crystal	symmetry	system	theory	result
triclinic Hf2Th2SnGe (100)	P-1	-	ML-BEEF-vdW, on RPBE's structures	adsorption energy ΔE_O calculated with the BEEF-vdW functional -3.00 eV
tetragonal Fe4Cr5 (110)	I4/mmm	-	ML-RPBE	DFT-RPBE adsorption energy E_ads of H -0.66 eV
cubic Co2HfGe (111)	Fm-3m	-	ML-r2SCAN meta-GGA	r²SCAN adsorption energy of H -0.82 eV
hexagonal TiCr3 (0001)	P-6m2	-	ML-r2SCAN meta-GGA	r²SCAN adsorption energy of F -2.45 eV
orthorhombic IrPdB (110)	Fdd2	-	ML-RPBE	DFT-RPBE adsorption energy E_ads of N -0.06 eV
orthorhombic Sc2AlGe3 (102)	Amm2	-	an ML model of the study of adsorption in HSE06+D4 (starting from r2SCAN+rVV10's structures)	energy of adsorption of hydrogen from D4-corrected HSE06 -0.40 eV
Mn2CAs	I-42d	(101) surface	ML-RPBE	CO adsorption energy (RPBE) -1.05 eV
hexagonal YTe (10-10)	P6_3/mmc	-	ML-RPBE	DFT-RPBE adsorption energy E_ads of N -1.28 eV
rhombohedral GaTiV3Se8 (11-20)	R3m	-	an ML model of the study of adsorption in HSE06 (starting from r2SCAN+rVV10's structures)	ΔE_O* (HSE06) -0.25 eV
orthorhombic Sc2PtSb (113)	Amm2	-	ML-r2SCAN meta-GGA	CO adsorption energy (r2SCAN) -1.65 eV
cubic AgIrO3 (310)	Pn-3	-	ML-r2SCAN meta-GGA	OOH adsorption energy (r2SCAN) 3.16 eV
Ba2CdTeSe2	Cmc21	(110) surface	an ML model of the study of adsorption in HSE06 (starting from r2SCAN's structures)	ΔE_H* (HSE06) 1.32 eV